Surrogate-model predictions

| crystal | theory | remark | result |
|---|---|---|---|
| Cmcm SrSn(010) on Fm-3m HfC(100) | ML-estimated r²SCAN+rVV10 | - | work of interfacial separation 0.98 J m⁻² |
| tetragonal BiOCl(001)/orthorhombic BaSiN$_{2}$(010) | ML-estimated r²SCAN+rVV10 | - | work of interfacial separation 0.51 J m⁻² |
| orthorhombic BaNb$_{2}$O$_{6}$(010)/pyrochlore Ca$_{2}$Ta$_{2}$O$_{7}$(110) | ML-estimated r²SCAN+rVV10 | - | work of interfacial separation 1.13 J m⁻² |
| P-6m2 WC(11-20) on Pm-3m HfRu(100) | ML-estimated r²SCAN+rVV10 | - | work of interfacial separation 4.67 J m⁻² |
| Cr(110) on PbWO$_{4}$(001) | ML-estimated r²SCAN+rVV10 | this method failed a lab check: a work of adhesion's change between two substrates | work of separation (WoS) 1.73 J m⁻² |
| P4/mbm Ta3B2(100) on Pm-3m HfRu(100) | ML-estimated r²SCAN+rVV10 | - | work of interfacial separation 6.27 J m⁻² |
| Fd-3m Si(110) on Pna21 LiB3O5(100) | ML-estimated r²SCAN+rVV10 | - | work of interfacial separation 1.46 J m⁻² |
| CuPd(110) on layered boron nitride-structured BN(0001) | ML-estimated r²SCAN+rVV10 | this method failed its lab check | work of separation (WoS) 0.53 J m⁻² |
| Pm-3m NdB6(111) on P63/mmc AlTi4N3(0001) | ML-estimated r²SCAN+rVV10 | - | work of interfacial separation 3.88 J m⁻² |
| Imm2 Cu2GeTe3(010) on P-3m1 SrMg2N2(10-11) | ML-estimated r²SCAN+rVV10 | this method failed a lab check: work of separation | work of interfacial separation 0.67 J m⁻² |
| cubic CdS(100)/rhombohedral BaTiO$_{3}$(11$\bar{2}$0) | ML-estimated r²SCAN+rVV10 | - | work of interfacial separation 0.73 J m⁻² |
| MAX-phase Ti$_{2}$AlN(0001)/orthorhombic SrCO$_{3}$(101) | ML-estimated r²SCAN+rVV10 | this method failed a lab check: work of separation | work of interfacial separation 1.13 J m⁻² |
| antiperovskite Ti$_{3}$AlN(100)/cubic LaB$_{6}$(111) | ML-estimated r²SCAN+rVV10 | - | work of interfacial separation 2.15 J m⁻² |
| orthorhombic ScSi(010)/orthorhombic TiP$_{2}$S$_{6}$(100) | ML-estimated r²SCAN+rVV10 | this method failed a lab check: work of separation | work of interfacial separation 1.35 J m⁻² |
| Hf(0001) on NbSi$_{2}$(11$\bar{2}$1) | ML-estimated r²SCAN+rVV10 | this method has passed no lab check, and failed one on pairs that react | work of separation (WoS) 4.16 J m⁻² |
| I4/mcm CuAl2(101) on I4/mmm Tb2O2Te(102) | ML-estimated r²SCAN+rVV10 | this method failed a lab check: work of separation | work of interfacial separation 1.16 J m⁻² |
| Cu$_{3}$Au(111) on HfC(110) | ML-estimated r²SCAN+rVV10 | this method has passed no lab check, and failed one on pairs that react | work of separation (WoS) 3.64 J m⁻² |
| tetragonal SnO(001)/orthorhombic Zn$_{2}$SnO$_{4}$(001) [spinel (100)] | ML-estimated r²SCAN+rVV10 | - | work of interfacial separation 0.64 J m⁻² |
| P63/mmc Ru(10-10) on Ibam SiS2(010) | ML-estimated r²SCAN+rVV10 | this method failed a lab check: work of separation | work of interfacial separation 1.98 J m⁻² |
| tetragonal CuGaS$_{2}$(110)/rhombohedral RbSmSe$_{2}$(10$\bar{1}$4) | ML-estimated r²SCAN+rVV10 | - | work of interfacial separation 0.46 J m⁻² |
| Cu(111) on Ca-ended CaSnO$_{3}$(010) | ML-estimated r²SCAN+rVV10 | this method failed a lab check: a work of adhesion's change between two substrates | work of separation (WoS) 0.98 J m⁻² |
| hexagonal AlB$_{2}$(10$\bar{1}$1)/tetragonal CuAl$_{2}$(110) | ML-estimated r²SCAN+rVV10 | - | work of interfacial separation 2.08 J m⁻² |
| bcc W(110)/tetragonal AgAlSe$_{2}$(101) | ML-estimated r²SCAN+rVV10 | this method failed a lab check: work of separation | work of interfacial separation 2.05 J m⁻² |
| tetragonal WO$_{3}$(001)/PbFCl-type NdSF(001) | ML-estimated r²SCAN+rVV10 | - | work of interfacial separation 0.62 J m⁻² |
| orthorhombic ZrGe$_{2}$(010)/hexagonal ZrNi$_{3}$(0001) | ML-estimated r²SCAN+rVV10 | - | work of interfacial separation 3.4 J m⁻² |
| hexagonal Re(10$\bar{1}$1)/orthorhombic MoO$_{3}$(100) | ML-estimated r²SCAN+rVV10 | this method failed a lab check: work of separation | work of interfacial separation 2.09 J m⁻² |
| hexagonal Pd$_{2}$Si(11$\bar{2}$1)/perovskite YScO$_{3}$(110) | ML-estimated r²SCAN+rVV10 | this method failed a lab check: work of separation | work of interfacial separation 1.42 J m⁻² |
| tetragonal Hf$_{2}$Ge(101)/rhombohedral NaRhO$_{2}$(10$\bar{1}$4) | ML-estimated r²SCAN+rVV10 | this method failed a lab check: work of separation | work of interfacial separation 2.6 J m⁻² |
| cubic BP(110)/orthorhombic LaGaO$_{3}$(001) | ML-estimated r²SCAN+rVV10 | - | work of interfacial separation 1.66 J m⁻² |
| cubic ZrRu(100)/cubic SiGe(110) | ML-estimated r²SCAN+rVV10 | this method failed a lab check: work of separation | work of interfacial separation 4.43 J m⁻² |
| rutile RuO$_{2}$(101)/hexagonal Re(10$\bar{1}$0) | ML-estimated r²SCAN+rVV10 | - | work of interfacial separation 3.88 J m⁻² |
| orthorhombic CaZrO$_{3}$(100)/perovskite KMgH$_{3}$(110) | ML-estimated r²SCAN+rVV10 | - | work of interfacial separation 2.01 J m⁻² |